# A fitted model's guesses for materials that may not exist (not calculations)

compound; symmetry; theory; formation energy [eV per atom]
Sr2In4SiGeN8; I-4; ML-DFT (r2SCAN); -0.50